Machine-learning estimates for possibly hypothetical materials (not calculations).

* Fe3InC (iron indium carbide) (Pm-3m, no. 221): ML-r²SCAN Poisson's ratio σ 0.266